Q: What does ML-r2SCAN give for the (213) surface plane of titanium ruthenium oxide (Ti6RuO) [P-1]?
A: The surface energy per unit area is 2.18 J m⁻².

Task: estimate the ML-r2SCAN result for amorphous Sb26Lu60Se14 (remark: a learned potential made the glass).
Answer: static relative permittivity 17.2

Q: What does ML-r²SCAN on a learned potential's paths give for Rh_i migration in La-Sc-Rh compound LaSc2Rh [Pnma] (path: the easiest)?
A: The migration energy is 0.76 eV.

Task: estimate the ML-HSE06 result for F on O's site in C4H4O4Pb [P21/c] (remark: further charges may be stable).
Answer: (0/-) charge transition level above the VBM 3.62 eV

Q: What does ML-r²SCAN+rVV10 give for W(110) on B-ended VB2(0001) (aluminium diboride structure) (remark: this method failed a lab check)?
A: The W_sep is 5.74 J m⁻².

Task: estimate the ML-r²SCAN+rVV10 with HSE06 band edges result for R-3m RbSmO2(10-14) on Pnma Ca2Si(011) (remark: 4f levels left out).
Answer: ΔEv (RbSmO2 relative to Ca2Si) -4.03 eV

Q: What does ML-r2SCAN give for the (111) surface plane of lutetium osmium germanide (Lu4Os7Ge6) [Im-3m]?
A: The work function is 4.19 eV.

Q: What does ML-r2SCAN give for a-SiO2/PoO_x/a-HfO2 (remark: a learned potential made the glass; this method failed a lab check; the HfO2 is largely crystalline)?
A: The change in threshold voltage is -0.844 V.

Task: estimate the ML-r2SCAN result for Co4Zn2Hf2La2Li12K [Imm2].
Answer: estimated band gap 0.00 eV

Task: estimate the ML-r2SCAN result for Hf5Ge3 on ZnO(000-1).
Answer: interface energy -3.12 J m⁻²

Task: estimate the ML-r²SCAN+rVV10 with HSE06 band edges result for a HfSiS(001) [P4/nmm] contact on AgGaTe2(110) [I-42d] (remark: this method failed a lab check).
Answer: ΦBn 0.50 eV

Q: What does ML-r²SCAN and r²SCAN+rVV10 give for RaHgTe2 [I4/mcm]?
A: The ε(0) is 16.3.

Task: estimate the ML-r2SCAN result for ErYSeO6 [P212121] (remark: without LO-TO splitting).
Answer: highest phonon wavenumber at q = 0 (without LO–TO splitting) 775 cm^-1

Task: estimate the ML-r2SCAN result for LaPt2Cu [R-3m].
Answer: estimated band gap 0.00 eV

Q: What does ML-r²SCAN with HSE06 band edges give for Ta on Si's site in SiC [P63mc] (remark: further charges may be stable)?
A: The (+/0) charge transition level above the VBM is 2.33 eV.

Task: estimate the ML-r²SCAN with HSE06's shift result for a-Ga0.51Ge0.28Te0.21 (remark: a learned potential made the glass; this method failed a lab check).
Answer: estimated Tauc gap 0.63 eV